Machine-learning estimates, not calculations

Formula, Method, Remark, Result
Hf(0001) on BaWO4(101) (scheelite structure), ML-estimated r2SCAN+rVV10, this method failed a lab check: a work of adhesion's change between two substrates, work of separation (WoS) 0.9 J m⁻²
tetragonal Mo5Ge3(110)/hexagonal Ru(10-10) interface, ML-estimated r2SCAN+rVV10, -, work of interfacial separation 4.8 J m⁻²
orthorhombic Nb2B3(010)/orthorhombic MgSiN2(100) interface, ML-estimated r2SCAN+rVV10, this method failed a lab check: work of separation, work of interfacial separation 2.5 J m⁻²
body-centered cubic V(111)/orthorhombic SrCaGe(001) interface, ML-estimated r2SCAN+rVV10, this method failed a lab check: work of separation, work of interfacial separation 1.8 J m⁻²
P63mc MoN(10-11) on P63/mmc AgCoO2(0001), ML-estimated r2SCAN+rVV10, this method failed a lab check: work of separation, work of interfacial separation 1.9 J m⁻²
Fm-3m Cu(110) on Cmcm Ca3VN3(010), ML-estimated r2SCAN+rVV10, this method failed a lab check: work of separation, work of interfacial separation 1.5 J m⁻²
CaF2-type NiSi2(110)/cubic NaCl(110) interface, ML-estimated r2SCAN+rVV10, this method failed a lab check: work of separation, work of interfacial separation 0.5 J m⁻²
body-centered cubic Mo(110)/rhombohedral MgTiO3(01-12) interface, ML-estimated r2SCAN+rVV10, this method failed a lab check: work of separation, work of interfacial separation 2 J m⁻²
cubic TmMg(110)/tetragonal Y2BiO2(103) interface, ML-estimated r2SCAN+rVV10, -, work of interfacial separation 1.8 J m⁻²
Ca-terminated CaTiO3(010)/Hf(0001) interface, ML-estimated r2SCAN+rVV10, this method failed a lab check: a work of adhesion's change between two substrates, work of separation (WoS) 1.6 J m⁻²
tetragonal TaMoN(001)/rhombohedral RbSmS2(10-11) interface, ML-estimated r2SCAN+rVV10, this method failed a lab check: work of separation, work of interfacial separation 0.7 J m⁻²
Pm-3m HoTl(111) on R-3m Y2C(0001), ML-estimated r2SCAN+rVV10, -, work of interfacial separation 1.9 J m⁻²
413 MAX phase AlTi4N3(0001)/tetragonal Ti3Ge(101) interface, ML-estimated r2SCAN+rVV10, -, work of interfacial separation 4.1 J m⁻²
zinc-blende BN(110)/rhombohedral KSmS2(0001) interface, ML-estimated r2SCAN+rVV10, -, work of interfacial separation 0.3 J m⁻²
orthorhombic InPO4(112)/tetragonal SnO2(100) interface, ML-estimated r2SCAN+rVV10, -, work of interfacial separation 0.6 J m⁻²
VC(110)/Rh(111) interface, ML-estimated r2SCAN+rVV10, "this method has passed no lab check, and failed one on pairs that react", work of separation (WoS) 5 J m⁻²
corundum-structured Al2O3(01−12)/Na(110) interface, ML-estimated r2SCAN+rVV10, this method failed a lab check: a work of adhesion's change between two substrates, work of separation (WoS) 0.7 J m⁻²
hexagonal TaB2(0001)/cubic TaN(100) interface, ML-estimated r2SCAN+rVV10, -, work of interfacial separation 4 J m⁻²
P42/mnm Ti2N(110) on P-3m1 Zr5Te6(11-20), ML-estimated r2SCAN+rVV10, -, work of interfacial separation 2.5 J m⁻²
hexagonal TiSe(10-10)/body-centered cubic Li(110) interface, ML-estimated r2SCAN+rVV10, -, work of interfacial separation 1.2 J m⁻²
hexagonal Mg(10-11)/ζ-Fe2N-type V2C(110) interface, ML-estimated r2SCAN+rVV10, -, work of interfacial separation 2.5 J m⁻²
tetragonal PdS(001)/cubic BaSnO3(100) interface, ML-estimated r2SCAN+rVV10, -, work of interfacial separation 1.2 J m⁻²
tetragonal Pt2Si(101)/orthorhombic Pt2Ge3(001) interface, ML-estimated r2SCAN+rVV10, -, work of interfacial separation 2.2 J m⁻²
cubic PtP2(100)/tetragonal LaOBr(001) interface, ML-estimated r2SCAN+rVV10, -, work of interfacial separation 0.6 J m⁻²
Fm-3m Ir(111) on P4/mmm TiAl(101), ML-estimated r2SCAN+rVV10, -, work of interfacial separation 5.5 J m⁻²
monoclinic TaSb2(001)/cubic RuAl(111) interface, ML-estimated r2SCAN+rVV10, -, work of interfacial separation 4.5 J m⁻²
Ir(111) on Ti2N(110) (anti-rutile structure), ML-estimated r2SCAN+rVV10, "this method has passed no lab check, and failed one on pairs that react", work of separation (WoS) 4.5 J m⁻²
α-V3S(110)/body-centered cubic Ra(110) interface, ML-estimated r2SCAN+rVV10, -, work of interfacial separation 1.4 J m⁻²
defect chalcopyrite ZnAl2Se4(100)/orthorhombic SiS2(010) interface, ML-estimated r2SCAN+rVV10, -, work of interfacial separation 0.2 J m⁻²
I41/amd MoB(001) on Cmcm TiSi2(010), ML-estimated r2SCAN+rVV10, -, work of interfacial separation 4.1 J m⁻²
cubic ThN(100)/cubic ScS(100) interface, ML-estimated r2SCAN+rVV10, -, work of interfacial separation 2.3 J m⁻²
cubic LaMg(110)/hexagonal Zn(0001) interface, ML-estimated r2SCAN+rVV10, -, work of interfacial separation 1.9 J m⁻²